Estimated by a model fitted to DFT

- Rh(001) on a Ti-terminated 211 MAX-type Ti₂SnC(0001) substrate: estimated r2SCAN+rVV10 (remark: this method has passed no lab check, and failed one on pairs that react) reversible work per unit area to separate the interface into two free surfaces 6.25 J/m2
- film of rock-salt ThP(100) on cubic AlP(110): estimated r2SCAN+rVV10 (remark: this method failed a lab check: work of separation) work per unit area to separate the interface into two free surfaces 0.96 J/m2
- film of orthorhombic CaAg(001) on tetragonal Ir₃Si(110): estimated r2SCAN+rVV10 work per unit area to separate the interface into two free surfaces 3.25 J/m2
- film of fcc Pt(110) on fluorite-type NiSi₂(110): estimated r2SCAN+rVV10 work per unit area to separate the interface into two free surfaces 4.5 J/m2
- Im-3m Nb(110) on Pm-3m HoTl(111): estimated r2SCAN+rVV10 work per unit area to separate the interface into two free surfaces 2.72 J/m2
- film of cubic CoSi(100) on tetragonal Ba₃TiS₅(001): estimated r2SCAN+rVV10 (remark: this method failed a lab check: work of separation) work per unit area to separate the interface into two free surfaces 1.03 J/m2
- film of cubic Mo₃Si(111) on trigonal Pr₂O₂Se(0001): estimated r2SCAN+rVV10 (remark: this method failed a lab check: work of separation) work per unit area to separate the interface into two free surfaces 2.39 J/m2
- Ni(111) on TiSi2(010) (C54 structure): estimated r2SCAN+rVV10 (remark: this method has passed no lab check, and failed one on pairs that react) reversible work per unit area to separate the interface into two free surfaces 4.11 J/m2
- film of orthorhombic PtGeSe(010) on cubic NbRuSb(110): estimated r2SCAN+rVV10 work per unit area to separate the interface into two free surfaces 1.9 J/m2
- film of bcc Li(110) on cubic TiIr₃(100): estimated r2SCAN+rVV10 work per unit area to separate the interface into two free surfaces 3.51 J/m2
- film of L12 NbRh₃(100) on hexagonal YCu₅(101̄0): estimated r2SCAN+rVV10 work per unit area to separate the interface into two free surfaces 3.91 J/m2
- film of cubic Nb₃Al₂C(100) on orthorhombic CaSO₄(010): estimated r2SCAN+rVV10 (remark: this method failed a lab check: work of separation) work per unit area to separate the interface into two free surfaces 1.08 J/m2
- film of bcc Na(110) on orthorhombic AlO₂H(100): estimated r2SCAN+rVV10 (remark: this method failed a lab check: work of separation) work per unit area to separate the interface into two free surfaces 0.42 J/m2
- film of cubic BaMoO₃(100) on cubic NiMnSb(100): estimated r2SCAN+rVV10 work per unit area to separate the interface into two free surfaces 2.9 J/m2
- film of TaN(101̄1) [P6̄m2] on rhombohedral CaSnF₆(112̄0): estimated r2SCAN+rVV10 (remark: this method failed a lab check: work of separation) work per unit area to separate the interface into two free surfaces 3.06 J/m2
- film of cubic GaN(110) on rhombohedral CdCN₂(011̄2): estimated r2SCAN+rVV10 work per unit area to separate the interface into two free surfaces 0.89 J/m2